The (11-21) surface of SrMn2As2 (P-3m1) (from the bulk band edges) was studied in ML-HSE06, where its valence band maximum below the vacuum level equals 3.94 eV.

the Sb(01-12)–ML GeS interface was studied in ML-r2SCAN+rVV10, where its unrelaxed separation energy per unit area equals 0.40 J m⁻².

BaIn(AlO3)F2 (No. 5) (at T = 300 K) was studied in ML-r²SCAN, where its isotopically pure lattice thermal conductivity equals 1.78 W/(m K).

amorphous Ga70Ba30 oxide was studied in ML-r²SCAN (remark: a learned potential made the glass), where its DC dielectric constant equals 12.0.

Within ML-r2SCAN with HSE06's shift, amorphous Hf59La34Sc7 oxide (remark: a learned potential made the glass; this method failed a lab check) is found to have a predicted Eg (Tauc) of 5.46 eV.

Mn4Bi3As (No. 164) was studied in ML-r²SCAN, where its predicted electronic band gap equals 0.00 eV.

SrBi2Ta2O9(110) (Cmc21) deposited on TiC(100) (Fm-3m) was studied in ML-r2SCAN+rVV10 (remark: this method failed a lab check), where its work per unit area to separate the interface into two free surfaces equals 1.13 J m⁻².

KNaCdSnTe4 (No. 43) (temperature: 300) was studied in ML-r2SCAN+rVV10, where its isotopically pure average lattice thermal conductivity at 300 K (r2SCAN, BTE) equals 0.39 W/(m K).

Within ML-r2SCAN+rVV10 with HSE06 band edges, the GeO2(10-10) (P3121)/MgO(100) (Fm-3m) heterojunction is found to have a valence band lineup (GeO2 measured from MgO) of -0.79 eV.

Within ML-r²SCAN, a neutral Ta vacancy in Ta4NbC5 (P-3m1) (Ta-rich) is found to have a ΔEf of 3.16 eV.

a film of Mo3Tl on HfO2 was studied in ML-r²SCAN (remark: a learned potential made the glass), where its unrelaxed interfacial separation energy per unit area equals 0.96 J m⁻².

Mo5Si3(101) (I4/mcm) deposited on CrB(021) (Cmcm) was studied in ML-r2SCAN+rVV10 (remark: this method failed a lab check), where its work per unit area to separate the interface into two free surfaces equals 5.42 J m⁻².

Sn(100)/Sn-terminated CaSnO3(010) was studied in ML-r2SCAN+rVV10 with HSE06 band edges, where its n-type barrier height equals 1.14 eV.

Within ML-r²SCAN, Sc2ReO5 (No. 87) is found to have a static k value of 22.5.

Ag migration by the interstitial mechanism in AgMg2GaSe4 (I-42m) (charge: 1, path: the easiest) was studied in ML-r2SCAN+rVV10 on a learned potential's paths, where its activation barrier for hopping equals 0.19 eV.

Within ML-r2SCAN+rVV10, Sn(100)/YVO4(100) (remark: this method failed a lab check) is found to have a reversible work per unit area to separate the interface into two free surfaces of 0.45 J m⁻².